Predictions of a model fitted to DFT for real and hypothetical materials (not calculations)

CeLiCl5(1 1 0) surface in C2/c, no. 15; ML-r2SCAN+rVV10; ionization potential (IP) 8.27 eV